We used a machine-learned model to estimate what the named method would give for every value below; these are not calculations or measurements. Some random noise has been added.

In the case of N_O-Bi_O in cuprite red copper oxide, the association energy (positive means attraction) for neutral defects from ML-estimated HSE06 is 0.0 eV.
If you need the E_bind (neutral pair from neutral constituents, positive if bound) for interstitial Na next to interstitial Sc in wurtzite GaN (P63mc), ML-estimated HSE06 gives 1.59 eV.
The segregation energy (negative when the best interface site is more stable than a site inside the semiconductor) that ML-estimated r²SCAN assigns to indium on a host lattice site placed at the ScCu (relaxed from COD 1523972)-on-Si (001) interface (remark: an idealized interface) is -0.74 eV.
The ML-estimated HSE06 value of the complex binding energy (positive = bound) for neutral pair from neutral constituents for substitutional indium on the zinc site adjacent to the hafnium interstitial in B4 ZnO is about 0.44 eV.
System: the Cl_i defect bound to the P4V cluster in diamond-cubic germanium; functional: ML-estimated HSE06; interstitial binding energy (relative to the existing neutral cluster and a distant neutral interstitial, positive if bound): 2.0 eV.
Turning to the Mn-Pt pair (Mn_{Ge}–Pt_{Ge}) in zinc blende Si0.5Ge0.5 (No. 216, alloy with ordered site occupancy), the ML-estimated HSE06 binding energy of the complex (neutral defects, positive if bound) amounts to about 0.7 eV.
Our ML-estimated HSE06 estimate of the association energy for neutral defects (positive = bound) for the (Mo_Si + V_O) complex in zircon-type HfSiO4 is 3.6 eV.
Within the ML-estimated r²SCAN approximation, the bulk-to-interface transfer energy (dopant energy at the best interface site minus that in the semiconductor) for an extra boron atom between lattice sites at the interface between Ti₂Ga₃ and Si (001) (remark: an idealized interface) takes the value about -3.84 eV.
In ML-estimated HSE06, the complex binding energy for neutral defects (energy cost of separating the pair) associated with the rhenium–bromine complex (Re_La–Br_O) in A-La2O3 is 0.97 eV.
If ML-estimated HSE06 is used for a pair made of yttrium at the tungsten position and arsenic at the tungsten position in 2H-WS2, the resulting binding energy (positive if they attract) (between neutral defects) is 0.3 eV.
Note on a layer of Tl (0001) on a substrate of PtSi (011) with 0.55 ML of boron sandwiched between them (remark: not checked against measurements): work of separation (relaxed, with the impurity staying on whichever surface gives the lower energy) with ML-estimated r²SCAN is 0.9 J/m^2.
We consider a pair made of a Li interstitial defect and substitutional C in diamond-cubic Ge (#227), for which the ML-estimated HSE06 pairing energy (positive if bound) for neutral defects is 0.5 eV.
